Predictions of a model fitted to DFT for materials that may not exist:

According to ML-r2SCAN+rVV10 with HSE06 band edges, Fm-3m CaS(100) on P63/mmc InGaO3(11-20) has a valence band offset Ev(CaS) − Ev(InGaO3) of 1.42 eV.
At the ML-r2SCAN+rVV10 level, R-3m Sb(0001) on R-3c LaAlO3(01-12) (remark: this method failed a lab check) shows a W_sep of 0.65 J/m^2.